Predictions of a model fitted to DFT for materials that may not exist (not first-principles results).

[ML-r2SCAN+rVV10 with HSE06 band edges] K₂PtCl₆(110) (Fm-3m) grown on BaTiO₃(110) (P4mm): valence offset (film less substrate) = -1.18 eV
[ML-r²SCAN] Li₄SrLa₃V₆Br₁₈ (#123): shear modulus = 14.3 GPa
[ML-r²SCAN] Sr₅Ta₂S₃O₇ (#31): static dielectric constant = 13.2
[ML-r2SCAN+rVV10 with HSE06 band edges] single-layer WSe₂ on a Cu₃Au(111) electrode (remark: this method failed a lab check): electron barrier = 0.73 eV
[ML-r2SCAN+rVV10 with HSE06 band edges] TaIr₃(110) (Pm-3m)/RbIO₃(11-20) (R3m) (remark: this method failed a lab check): electron barrier = 1.40 eV
[ML-HSE] Hg4Am3O10 (I4/mmm): estimated band gap = 0.00 eV
[ML-HSE06 on a learned potential's paths] CaO₂ (#205), calcium vacancy diffusion, ion charge: 2, path: the easiest: migration barrier = 1.29 eV
[ML-r²SCAN] Y3Co2Sn3 (Cmcm): bulk modulus = 80 GPa
[ML-r²SCAN] Cs₂TeO₄ (#62): electronic permittivity = 2.63
[ML-r2SCANh] ScSbO₄ (#60): static dielectric constant = 14.7
[ML-r2SCAN+rVV10] amorphous Si72Hf15Ca13 oxynitride with 69% N (remark: a learned potential made the glass): density = 4.02 g/cm³
[ML-r²SCAN] Mn (#217), Sb in dilute solid solution: heat of solution from its element = -0.29 eV